Values estimated by a neural network for known or invented materials (not simulated directly):

ML-r²SCAN run on glassy indium-germanium-tellurium-selenium (41 at.% In, 17 at.% Ge, 7 at.% Te and 35 at.% Se) (remark: a learned potential made the glass) finished: total dielectric constant (electronic + ionic) = 26.6
ML-r²SCAN run on glassy Ta17.9Ti6.7Si5.8O69.7 (remark: a learned potential made the glass) finished: total dielectric constant (electronic + ionic) = 15.7
ML-r²SCAN run on glassy Sn16.6In9.6Zn9.2Ga3.1O61.5 (remark: a learned potential made the glass) finished: total dielectric constant (electronic + ionic) = 14.9
ML-r²SCAN run on amorphous Al39Si33Mg22B6 oxide (remark: a learned potential made the glass) finished: total dielectric constant (electronic + ionic) = 6.72